Estimated by a model fitted to DFT

| crystal | theory | remark | result |
|---|---|---|---|
| P-62m CaAgAs (10-10) grown on P-3m1 SrMg<sub>2</sub>N<sub>2</sub> (0001) | ML-predicted r2SCAN+rVV10 | - | work of separation (WoS) 1.19 J/m^2 |
| P-31c Ti<sub>3</sub>O (0001) grown on P6<sub>3</sub>/mmc NiAs (10-10) | ML-predicted r2SCAN+rVV10 | - | work of separation (WoS) 3.8 J/m^2 |
| P6<sub>3</sub>/mmc C (0001) grown on Fm-3m ZrO<sub>2</sub> (110) | ML-predicted r2SCAN+rVV10 | this method failed a lab check: work of separation | work of separation (WoS) 0.42 J/m^2 |
| P6<sub>3</sub>/mmc CuAlO<sub>2</sub> (11-20) grown on P3<sub>1</sub>21 GeO<sub>2</sub> (10-10) | ML-predicted r2SCAN+rVV10 | - | work of separation (WoS) 2.21 J/m^2 |
| R-3m NaRhO<sub>2</sub> (0001) grown on I4<sub>1</sub>/amd NbBO<sub>4</sub> (100) | ML-predicted r2SCAN+rVV10 | - | work of separation (WoS) 1.33 J/m^2 |
| Pm-3m ScRh3(100) on Fm-3m YSe(100) | ML-predicted r2SCAN+rVV10 | - | work of separation (WoS) 3.11 J/m^2 |
| Au (001) bonded to VSi<sub>2</sub> (0001) (C40 type) | ML-predicted r2SCAN+rVV10 | this method has passed no lab check, and failed one on pairs that react | interfacial cleavage energy 2.62 J/m^2 |
| Pm-3m NbO (100) grown on Pnma BaCl<sub>2</sub> (100) | ML-predicted r2SCAN+rVV10 | this method failed a lab check: work of separation | work of separation (WoS) 0.63 J/m^2 |
| Im-3m Na(100) on R-3m Ca2PI(10-14) | ML-predicted r2SCAN+rVV10 | this method failed a lab check: work of separation | work of separation (WoS) 0.32 J/m^2 |
| Fd-3m Si(100) on P-43m Cu3TaSe4(110) | ML-predicted r2SCAN+rVV10 | - | work of separation (WoS) 1 J/m^2 |
| CoAl (110) bonded to Ta<sub>2</sub>C (01−11) (anti-CdI2 type) | ML-predicted r2SCAN+rVV10 | this method has passed no lab check, and failed one on pairs that react | interfacial cleavage energy 3.77 J/m^2 |
| F-43m ZnS(100) on Pnma NaMgF3(010) | ML-predicted r2SCAN+rVV10 | - | work of separation (WoS) 0.79 J/m^2 |
| Pnma LaInO<sub>3</sub> (100) grown on F-43m InP (110) | ML-predicted r2SCAN+rVV10 | - | work of separation (WoS) 1.3 J/m^2 |
| I4/mmm MoSi<sub>2</sub> (110) grown on Fm-3m Al (100) | ML-predicted r2SCAN+rVV10 | - | work of separation (WoS) 2.74 J/m^2 |
| Fm-3m NbC (100) grown on Fd-3m TiW (100) [bcc (100)] | ML-predicted r2SCAN+rVV10 | - | work of separation (WoS) 5.1 J/m^2 |
| Pm-3m LuMg (100) grown on R-3m SrSn<sub>2</sub>As<sub>2</sub> (0001) | ML-predicted r2SCAN+rVV10 | - | work of separation (WoS) 1.83 J/m^2 |